Task: estimate the ML-DFT-HSE06 result for Sr on Ca's site in CaSe (Fm-3m) (remark: further charges may be stable).
Answer: E(0/−) - E_VBM 3.49 eV

Q: What does ML-HSE06 + SOC give for In0.125Ga0.875As/In0.375Ga0.625As0.0625P0.9375 on GaAs(110) (remark: this method failed a lab check)?
A: The CBO (In0.375Ga0.625As0.0625P0.9375 − In0.125Ga0.875As) is 0.28 eV.

Q: What does ML-DFT-r2SCAN give for a (20-1)-oriented surface of ThGe2O6 (No. 6)?
A: The valence band maximum below the vacuum level is 7.29 eV.

Task: estimate the ML-r²SCAN with HSE06 band edges result for vanadium replacing Ge in GeO2 (No. 136) (at the defect's most favorable μ limit) (remark: further charges may be stable).
Answer: ΔHf (EF = E_VBM + Eg/2) 0.12 eV